Estimated by a model fitted to DFT

Q: What does estimated HSE06 give for Mg replacing a Ge atom beside C at a Ge site in rutile GeO2?
A: The binding energy for E_F pinned at the conduction band's bottom is 0.59 eV.

Q: What does ML-HSE06 give for the Cl_O-Na_Ti pair in rutile TiO2?
A: The binding energy (positive if they attract) (Cl_O(+1) + Na_Ti(-1) → Cl_O–Na_Ti(0)) is 0.51 eV.

Task: estimate the surrogate HSE06 result for the O interstitial paired with the Te-on-O substitution at nearest-neighbour distance in low quartz (SiO2).
Answer: binding energy associated with Te_O(+1) + O_i(+1) → Te_O–O_i(+2) 3.28 eV

Task: estimate the ML-estimated HSE06 result for a tungsten atom occupying a molybdenum site beside hafnium substituting for molybdenum in 2H-MoS2.
Answer: binding energy of the pair in charge state -2 -0.1 eV

Q: What does estimated HSE06 give for the first-neighbour pair formed by Ba occupying one Zr site and Li at a site normally held by Si in zircon, ZrSiO4?
A: The binding energy of the neutral pair is 2.02 eV.

Q: What does surrogate HSE06 give for Mg on Al's site next to interstitial Na in corundum (Al2O3)?
A: The stabilization energy of the pair in Mg_Al(+1) + Na_i(+1) → Mg_Al–Na_i(+2) is 0.01 eV.

Q: What does ML-estimated HSE06 give for W on Ga's site next to interstitial Ni in zinc-blende GaP (F-43m)?
A: The binding energy (positive if they attract) (W_Ga(+2) + Ni_i(0) → W_Ga–Ni_i(+2)) is 0.15 eV.

Q: What does ML-estimated HSE06 give for tin at an indium site paired with an extra, interstitial fluorine atom in zinc-blende InP?
A: The binding energy (positive if they attract) (between neutral defects) is 1.53 eV.

Task: estimate the ML-predicted HSE06 result for the first-neighbour pair formed by the Ga interstitial and an extra Ga atom between lattice sites in β-Ga2O3 (C2/m).
Answer: neutral-state association energy 0.69 eV

Q: What does surrogate HSE06 give for the Zn-on-Ge substitution immediately neighbouring one C atom in place of a host Ge atom in diamond-cubic Ge?
A: The defect-pair binding energy for C_Ge(0) + Zn_Ge(-2) → C_Ge–Zn_Ge(-2) is 0.4 eV.

Task: estimate the ML-estimated HSE06 result for a single In atom replacing Hf with the N interstitial as its nearest neighbour in monoclinic HfO2 (P21/c).
Answer: energy gain upon In_Hf(0) + N_i(+3) → In_Hf–N_i(+3) 0.9 eV

Task: estimate the estimated HSE06 result for Hf on La's site next to Ti on La's site in A-La2O3.
Answer: complex binding energy, Hf_La(-1) + Ti_La(-1) → Hf_La–Ti_La(-2) 0.3 eV